trigonal AlAsO4(0001) on cubic CrN(100) by ML-r²SCAN+rVV10 with HSE06 band edges → VBM of AlAsO4 relative to CrN -3.86 eV
C10Cd6InTi14Zr4 (P1), (-111) facet by ML-RPBE → ΔE_N (RPBE) -1.99 eV